Surrogate-model predictions

o-hafnium oxide (space group Pca21), Ba-Ta pair (Ba_Hf–Ta_Hf) by ML-predicted HSE (remark: shallow levels aren't counted) => (5−/6−) level's depth below the conduction band minimum 0.2 eV